# A fitted model's guesses for real and hypothetical materials (not first-principles results)

## non-crystalline Hf0.38Si0.27Y0.19Zr0.16O0.78N0.75
ML-DFT-r2SCAN results
remark: a learned potential made the glass
ε_s: 19.6

## K2PuS4Sb (space group P2/m), antimony on the sulfur site (SbS), in the growth limit that most favours this defect
ML-r2SCAN+rVV10 with HSE06 band edges results
remark: further charges may be stable
defect formation energy at mid-gap: 1.38 eV

## O7SWZn2 (space group P21)
ML-DFT-r2SCAN results
isotopically pure average lattice thermal conductivity at 300 K (r2SCAN, BTE): 1.03 W/(m K)

## Li2MgS4U (space group P2/m)
ML-r2SCAN and PBEsol+U results
ε_inf: 6.46